P42/nmc ZrO2(001) on P-3m1 SnS2(0001) by ML-r²SCAN+rVV10 → interface dipole 0.30 eV
Hf4NbV4AsIr6 (P4/mcc) by ML-r2SCAN → interband ε2 (1 eV) 40.2
Cu2HgCaS4 (#8) by ML-r²SCAN+SOC → conduction spin splitting 0.3 meV
La3Ag2Zn (#123) by ML-r2SCAN → elastic constant (C11) 70 GPa